{"formula": "AlSb(110) covered by Ti3SiC2", "xc": "ML-r2SCAN with HSE06 band edges", "remark": "this method failed a lab check", "Schottky barrier height for electrons [eV]": 0.85}
{"formula": "N-terminated diamond(001) covered by TaSn2", "xc": "ML-r2SCAN with HSE06 band edges", "remark": "this method failed a lab check", "Schottky barrier height for electrons [eV]": 3.37}
{"formula": "SiGe(110) covered by TiSe", "xc": "ML-r2SCAN with HSE06 band edges", "remark": "this method failed a lab check", "Schottky barrier height for electrons [eV]": 0.72}
{"formula": "AlGaAs2(001) covered by OsB2", "xc": "ML-r2SCAN with HSE06 band edges", "remark": "this method failed a lab check", "Schottky barrier height for electrons [eV]": 0.84}
{"formula": "TiC on c-BN(110)", "xc": "ML-r2SCAN with HSE06 band edges", "remark": "this method failed a lab check", "Schottky barrier height for electrons [eV]": 3.31}
{"formula": "ZrNi3 on CdZnTe2(001)", "xc": "ML-r2SCAN with HSE06 band edges", "remark": "this method failed a lab check", "Schottky barrier height for electrons [eV]": 0.67}
{"formula": "HfN on Si(001), with segregated Sr", "xc": "ML-r2SCAN with HSE06 band edges", "remark": "this method failed a lab check", "Schottky barrier height for electrons [eV]": 0.41}
{"formula": "3C-SiC(001) covered by Ti3Ir", "xc": "ML-r2SCAN with HSE06 band edges", "remark": "this method failed a lab check", "Schottky barrier height for electrons [eV]": 0.22}